Surrogate-model predictions

- film of HfRu(100) (Pm3̄m) on Nb(110) (Im3̄m): ML-r2SCAN+rVV10 work of separation (WoS) 5.1 J/m²
- film of PdCoO₂(011̄2) (R3̄m) on RbBr(110) (Fm3̄m): ML-r2SCAN+rVV10 (remark: this method failed a lab check: work of separation) work of separation (WoS) 0.45 J/m²
- P6/mmm BaAg5(11-21) on P4/ncc Sr3SiO5(110): ML-r2SCAN+rVV10 (remark: this method failed a lab check: work of separation) work of separation (WoS) 1.25 J/m²
- film of Pt₂B(0001) (P6₃/mmc) on BaTiO₃(010) (Amm2): ML-r2SCAN+rVV10 (remark: this method failed a lab check: work of separation) work of separation (WoS) 1.29 J/m²